| Crystal | Space group | Theory | Remark | Result |
|---|---|---|---|---|
| Sr3In2O6 | I4/mmm | ML-r²SCAN | - | B$_{0}$ 106 GPa |
| β-Ga$_{2}$O$_{3}$/β-AlGaO$_{3}$ heterojunction, pseudomorphic on β-Al$_{1.25}$In$_{0.25}$Sc$_{0.5}$O$_{3}$(001) | - | an ML model of a dielectric-dependent hybrid + spin-orbit coupling | this method failed a lab check | E$_{c}$(β-AlGaO$_{3}$) - E$_{c}$(β-Ga$_{2}$O$_{3}$) 1.00 eV |